Output of a DFT surrogate for known or invented materials (not first-principles results):

With ML-r²SCAN, we obtain for CaSc2S4 (space group Pnma) a shear elastic modulus of 42.0 GPa. With ML-r²SCAN, we obtain for orthorhombic LiGd4AuO8 (space group Cmmm, no. 65) an electronic dielectric permittivity εel (r2SCAN meta-GGA) of 4.58. With ML-r²SCAN, we obtain for the (10-14) surface of Ti8TaNb6 (space group R-3) a surface energy per unit area of 2.10 J/m2. With ML-r²SCAN+rVV10 with HSE06 band edges, we obtain for Im-3m Fe(110) on R-3m KTbS2(10-11) (remark: this method failed a lab check; 4f levels left out) an n-type Schottky barrier height of 0.68 eV.